Estimates, from a fitted model

Columns: ML-estimated minimum direct gap [eV]; ML-estimated energy gap [eV]; ML-estimated thermal conductivity [W/(m K)]
Hf(GaP)3 = 1.25 0.96 4.35
beryllium aluminum sulfide (BeAl2S4) = 4.10 4.25 5.1
Fe1.8145Co0.0955P0.0539O3 = 2.08 2.18 7.8
K3Ni2SbO6 = 3.76 2.82 2.73
mercury tin nitride (HgSnN2) = 1.12 0.87 12.6
Cd3Zr2Ga6S12Se4 = 2.92 2.57 1.09
hafnium cadmium telluride (HfCdTe3) = 0.82 0.63 0.75
GeO1.9N0.1 = 5.20 4.78 8.1
Si0.9Sb0.1 = 1.18 0.87 14.2
gallium chromium oxide (GaCrO3) = 3.81 3.14 6.8
potassium erbium magnesium selenide (K3Er5MgSe10) = 2.79 2.49 1.46
terbium platinum oxide (TbPtO3) = 1.73 1.16 5.2
zinc beryllium selenide (Zn0.97Be0.03Se) = 2.66 2.76 8.7
La3PO4 = 1.84 1.45 2.52
Cs2AgBiI1.04Br4.96 = 2.49 2.21 0.315
Hg2.97Cd0.03Te2I2 = 1.89 2.01 0.328
SbTeBr = 1.31 1.35 1.04
Sr2GeSe2O2 = 3.33 2.88 1.44
zirconium thallium copper selenide (Zr2TlCuSe4) = 0.81 0.67 2.72
sodium gallium sulfide (NaGaS2) = 3.92 3.55 3.50
SrZn2Se4 = 2.35 2.18 0.86
Al0.05Ga1.95O3 = 5.20 5.01 9.3
Pb0.6Sr0.4Ti0.995Mn0.005O3 = 3.50 3.33 2.37
barium dysprosium copper selenide (BaDyCuSe3) = 2.14 1.96 1.15